Predictions of a model fitted to DFT (not simulated directly).

Compound	Space group	System	Theory	Remark	Result
KCu$_{3}$Ge$_{4}$Be$_{3}$S$_{12}$	P$\bar{4}$3n	-	ML-HSE06 hybrid DFT	-	predicted band gap 2.91 eV
La$_{8}$PdAl$_{2}$	P1	-	ML-r2SCAN meta-GGA	-	shear modulus 14.3 GPa
MnGaO3	P-1	Mn and Ga on each other's sites, charge: 0	ML-r2SCAN meta-GGA	-	energy to exchange two nearby atoms 0.94 eV
InMoN$_{3}$	Cc	-	ML-r2SCANh	-	static dielectric constant 12.8
Cu$_{7}$NiGe$_{16}$Sb$_{16}$	P3m1	-	ML-r2SCAN+rVV10	-	formation energy 0.07 eV per atom
ScInGa	Pnma	point defect Vac$_\text{In}^{×}$, under indium-rich conditions	ML-r2SCAN meta-GGA	-	formation energy 0.64 eV
amorphous La89Lu11 oxide	-	-	ML-r2SCAN+rVV10	a learned potential made the glass	Young's modulus 78 GPa
Cu2O(AsO4)	P-1	-	ML-HSE06 hybrid DFT	-	predicted band gap 1.44 eV
amorphous Se-Ag-S (24 at.% Ag and 11 at.% S, balance Se)	-	-	ML-r2SCAN+rVV10	a learned potential made the glass	Young's modulus 25.2 GPa
TlNi$_{3}$Te$_{8}$HPd$_{3}$	I$\bar{4}$m2	-	ML-DFT (PBEsol)	-	formation energy -0.22 eV per atom
BiPa$_{2}$S$_{6}$	C2/m	-	ML-r2SCAN+rVV10	-	predicted band gap 0.00 eV
crystalline TaZrN2 on amorphous HfO2	-	-	ML-r2SCAN meta-GGA	a learned potential made the glass; this method failed a lab check	effective work function 4.29 eV